Estimates, from a fitted model

Each compound, then its ML-estimated static dielectric constant
Sr2ZnC2O7 = 9
Ti0.25Zr0.25Hf0.245Sn0.005Si0.25O2 = 20
Ho0.51Yb0.49VO4 = 11
SrFeGaO4 = 12
Sr2Fe2Ti4O13 = 74
SrZr0.85Ti0.15O3 = 52